These notes report only estimates from a machine-learned model of what the named methods would give, not calculations or measurements. Some random noise has been added.

With the surrogate r2SCAN functional, the segregation energy (minimum dopant energy over interface sites minus its energy within the semiconductor) for Ta at an interstitial site where amorphous Hf2La2O7 meets Si(001) (remark: an idealized interface; a learned potential made the glass) works out to 0.49 eV.
The surrogate r2SCAN prediction for the interfacial segregation energy (energy at the preferred interface site, taking the semiconductor interior as zero) of one C atom in place of a host Si atom at the buried interface of Os (hcp)-covered Si(110) (remark: an idealized interface) is 0.11 eV.
For a layer of In(101) on a substrate of HfC(001) (rock salt structure) with N at a dose of 8.5e14 cm^-2 sandwiched between them (remark: this method has passed no lab check, and failed one on pairs that react), we find the surrogate r2SCAN+rVV10 work of separation (relaxed, with the impurity staying on whichever surface gives the lower energy) to be 1.1 J/m2.
Q: What is the surrogate r2SCAN interface segregation energy for an interface between amorphous Y2O3 and SiGe(001) containing one S atom in place of a host Si atom (remark: an idealized interface; a learned potential made the glass)? A: -2.0 eV.
The bulk-to-interface segregation energy for the Ta_i defect at the interface that Si(001) forms with EuSi2 (remark: an idealized interface), according to surrogate r2SCAN, is -2.1 eV.
At the surrogate r2SCAN level, the segregation energy per atom (most stable interface position minus a position inside the semiconductor) for an interstitial B atom located at the Si(001)/amorphous Mg0.8Al0.2O1.1 boundary (remark: an idealized interface; a learned potential made the glass) is -0.8 eV.
Here the separation energy per unit area (after relaxation, impurity kept on the side that minimizes the energy) for the Cd(0001)/Ti2N(110) (anti-rutile structure) boundary decorated with 3.6 atoms of O per square nanometre (remark: this method has passed no lab check, and failed one on pairs that react) is given by surrogate r2SCAN+rVV10 as about 1.68 J/m2.
Property: interface segregation energy (lowest-energy interface site minus semiconductor bulk site); system: an interface between Ti5Si3 and SiGe(001) containing P occupying one Si site (remark: an idealized interface); surrogate r2SCAN value: -1.85 eV.
The neutral-interstitial binding energy for an extra B atom between lattice sites trapped by a vacancy whose nearest neighbours include one Zn in Ge, according to surrogate HSE06, is about 5.1 eV.
For the interface between Tl(0001) and ruthenium diboride-type OsB2(110) containing 9.7 atoms of F per square nanometre (remark: this method has passed no lab check, and failed one on pairs that react), the work of separation (relaxed separated slabs minus the joined interface, per unit area, with the impurity on its preferred side) at the surrogate r2SCAN+rVV10 level of theory is 0.7 J/m².
The predicted segregation energy per dopant atom for Mo at an interstitial site at the interface of V (bcc) on Ge(001) (remark: an idealized interface), using surrogate r2SCAN, is -3.7 eV.
Method: surrogate HSE06; property: defect-pair binding energy (all species neutral, positive for attraction); structure: SiGe, ordered as zinc blende (the real alloy is random) containing a single Ni atom replacing Ge and the Li-on-Si substitution as nearest neighbours; value: 1.37 eV.
For an extra Al atom between lattice sites at the ScPt3/Si(111) interface (remark: an idealized interface), the surrogate r2SCAN interfacial segregation energy (energy at the preferred interface site, taking the semiconductor interior as zero) is about -3.4 eV.
Density functional theory with surrogate HSE06 puts the pair binding energy (neutral charge states, negative if unbound) for a pair of adjacent defects in zinc-blende ZnTe comprising one H atom in an interstitial position and Ag at an interstitial site at about 1.1 eV.
For one Y atom in place of a host Ge atom as a nearest neighbour of the O_Si substitutional defect in SiGe, ordered as zinc blende (the real alloy is random), the binding energy (cost of moving the two defects far apart, all species neutral) expected from surrogate HSE06 is 3.6 eV.
Result for interstitial Zr trapped by a dopant-vacancy complex of composition BV in silicon, surrogate HSE06 level, interstitial binding energy (relative to the existing neutral cluster and a distant neutral interstitial, positive if bound): 4.0 eV.
Checked the surrogate HSE06 binding energy (neutral pair relative to its separate neutral parts, positive if bound) for a single Br atom replacing P and an interstitial Pt atom in adjacent positions in the GaP lattice and got about 0.8 eV.
With surrogate HSE06, the binding energy of the added interstitial for the Pt_i defect trapped by a complex of one vacancy and two Zn on adjoining lattice sites in Si (Fd-3m) (remark: all defects neutral) is about 3.2 eV.
